Calculated results with some random noise added

TiO2 [I41/amd], Y migration by the vacancy mechanism, anatase, on Ti's site, paired with a vacancy of Ti, charge -5
functional: approximate HSE06
remark: The guest and the vacancy have formal charges of one sign, so they may repel, and be kept together only by the definition
E_mig along [0 1 0]: 1.95 eV

α-quartz germanium oxide [#152], Ni hopping between interstitial positions, 2+ charge state, unpaired electrons: 2
functional: approximate r2SCAN
E_mig along [0 0 1]: 0.29 eV

diamond-cubic elemental silicon [#227], H hopping between interstitial positions, 1+ charge state
functional: approximate r2SCAN
migration energy (Em) for three-dimensional transport: 0.66 eV

hexagonal boron nitride [#194], Si hopping between interstitial positions, 2+ charge state
functional: approximate r2SCAN
migration energy in the (0 0 1) plane: 0.34 eV

Y3Al5O12 [Ia-3d], Pd migration by the interstitial mechanism, garnet, charge 0
functional: approximate r2SCAN
migration energy (Em) for three-dimensional transport: 0.36 eV

4H-carborundum [#186], Co hopping between interstitial positions, 1+ charge state, unpaired electrons: 2
functional: approximate r2SCAN
migration energy in the (0 0 1) plane: 2.3 eV

rock salt magnesia [#225], Zr hopping between interstitial positions, 4+ charge state
functional: approximate r2SCAN
remark: 1 of the search's elastic bands or relaxations gave no result, which could hide a lower path; r2SCAN's barrier changed by -0.43 eV from the smaller supercell to the larger, so it may not be converged in the cell's size
migration energy (Em) for three-dimensional transport: 3.87 eV

diamond-cubic germanium [#227], P hopping between interstitial positions, 1+ charge state
functional: approximate r2SCAN
migration energy (Em) for three-dimensional transport: 0.46 eV

rhombohedral yttrium oxide fluoride [#166], As hopping between interstitial positions, 1- charge state
functional: approximate r2SCAN
remark: The lowest form's or the saddle's largest moves, in the smaller cell and then in HSE06, add up to over 0.8 Å, so HSE06's value is less sure
migration energy (Em) for three-dimensional transport: 0.77 eV

zinc blende gallium(III) phosphide [#216], As hopping between interstitial positions, 1+ charge state
functional: approximate r2SCAN
migration energy (Em) for three-dimensional transport: 0.51 eV

bixbyite yttrium(III) oxide [#206], Cl hopping between interstitial positions, 1+ charge state
functional: approximate r2SCAN
migration energy (Em) for three-dimensional transport: 1.71 eV

monoclinic zirconium oxide [#14], S–vacancy pair moving on the O sublattice, 2+ charge state
functional: approximate HSE06
migration energy in the (1 0 0) plane: 2.67 eV